ML estimates for real and hypothetical materials:

| formula | space group | functional | electron-phonon resistivity at 300 K [μΩ cm] |
|---|---|---|---|
| Sm$_2$Pd$_2$Pb | P4/mbm | ML-DFT (r2SCAN) | 32.2 |